Estimates for ideal, clean interfaces

Calculations on cubic Cs2SnCl6(111) with an ε-GaSe(0001) overlayer with surrogate r²SCAN+rVV10 yield an ideal work of separation (W_sep) of 0.24 J/m². With surrogate r²SCAN+rVV10, we obtain for cubic LiBr(100) with a tetragonal Cu2ZnGeS4(001) overlayer an ideal work of separation (W_sep) of 0.46 J/m². With surrogate r²SCAN+rVV10, we obtain for P63/mmc Sm(0001) on P212121 BaGeO3(001) (remark: this method failed a lab check: work of separation) an ideal work of separation (W_sep) of 1.18 J/m². With surrogate r²SCAN+rVV10, we obtain for rock-salt InTe(111) with a tetragonal MoSi2(101) overlayer an ideal work of separation (W_sep) of 1.37 J/m².